# Estimates from a network trained on simulations for real and hypothetical materials

[ML-DD-RSH-CAM] ordered Sc0.25Ga0.75N (Cm), substitutional magnesium on the scandium site (remark: further charges may be stable): transition level above valence band (0/-1) = 0.97 eV
[ML-r2SCAN with HSE06 band edges] schafarzikite-type ZnSb2O4, substitutional nitrogen on the oxygen site (remark: further charges may be stable): transition level above valence band (0/-1) = 1.21 eV
[ML-HSE] Ge3Mo2S3 (R-3), Mo vacancy (remark: further charges may be stable): transition level above valence band (0/-1) = 0.20 eV
[ML-HSE] CaSn2O5 (Pbam), calcium vacancy defect (remark: further charges may be stable): transition level above valence band (0/-1) = 1.33 eV
[ML-HSE] LaCuSe2 (P21/c), substitutional chlorine on the selenium site (remark: further charges may be stable): transition level above valence band (0/-1) = 1.87 eV
[ML-r2SCAN with HSE06 band edges] ordered BeGe0.5Si0.5As2 (I-4), substitutional aluminum on the germanium site (remark: further charges may be stable): transition level above valence band (0/-1) = 0.03 eV
[ML-DD-RSH-CAM] Ge(SeO3)2 (Pa-3), substitutional sulfur on the oxygen site (remark: further charges may be stable): transition level above valence band (0/-1) = 6.02 eV
[ML-r2SCAN with HSE06 band edges] InGaO3 (R-3), substitutional iron on the indium site (remark: further charges may be stable): transition level above valence band (0/-1) = 3.54 eV
[ML-HSE] K3ScInAs3S6 (C2), arsenic vacancy defect (remark: further charges may be stable): transition level above valence band (0/-1) = 1.24 eV
[ML-r2SCAN with HSE06 band edges] BaAgP3O9 (P212121), substitutional nitrogen on the oxygen site (remark: further charges may be stable): transition level above valence band (0/-1) = 1.78 eV
[ML-r2SCAN with HSE06 band edges] Ag2SeO4 (Fddd), silver vacancy defect (remark: further charges may be stable): transition level above valence band (0/-1) = 0.91 eV
[ML-r2SCAN+rVV10 with HSE06 band edges] Cs2Mg3Te4 (Ibam), substitutional iron on the cesium site (remark: further charges may be stable): transition level above valence band (0/-1) = 2.61 eV
[ML-r2SCAN+rVV10 with HSE06 band edges] BaAu2S2 (Pmma), sulfur vacancy defect (remark: further charges may be stable): transition level above valence band (0/-1) = 2.00 eV
[ML-r2SCAN with HSE06 band edges] RaSiO3 (C2/c), radium antisite on the silicon site (remark: further charges may be stable): transition level above valence band (0/-1) = 2.27 eV
[ML-r2SCAN+rVV10 with HSE06 band edges] Li2HgGeSe4 (I-42m), Ge vacancy (remark: further charges may be stable): transition level above valence band (0/-1) = 1.63 eV
[ML-HSE] K3TlP2 (Ibam), substitutional silicon on the phosphorus site (remark: further charges may be stable): transition level above valence band (0/-1) = 0.93 eV
[ML-r2SCAN with HSE06 band edges] CdBe2Te3 (C2/m), beryllium self-interstitial (remark: further charges may be stable): transition level above valence band (0/-1) = 1.92 eV
[ML-HSE] CuGeAsS (R3m), substitutional gallium on the germanium site (remark: further charges may be stable): transition level above valence band (0/-1) = 0.04 eV
[ML-HSE] CaB4S7 (Pmn21), substitutional phosphorus on the boron site (remark: further charges may be stable): transition level above valence band (0/-1) = 2.84 eV
[ML-HSE] Rb2SrIn2S7 (P-62c), sulfur vacancy defect (remark: further charges may be stable): transition level above valence band (0/-1) = 2.34 eV
[ML-DD-RSH-CAM] TiO2 (P42/mnm), substitutional aluminum on the titanium site (remark: further charges may be stable): transition level above valence band (0/-1) = 0.79 eV
[ML-DD-RSH-CAM] Cd4Zn9Mn2Ge3S18 (P3m1), substitutional iron on the germanium site (remark: further charges may be stable): transition level above valence band (0/-1) = 2.19 eV
[ML-HSE] ordered In0.5Ga0.5N (Pmc21), substitutional iron on the gallium site (remark: further charges may be stable): transition level above valence band (0/-1) = 1.85 eV
[ML-HSE] LiAuF4 (C2/c), S on F's site (remark: further charges may be stable): transition level above valence band (0/-1) = 3.29 eV